ML estimates for real and hypothetical materials (not first-principles results):

[ML-HSE06 with spin-orbit coupling where it matters] copper silver selenide [Cm]: electron band mass = 0.31 m0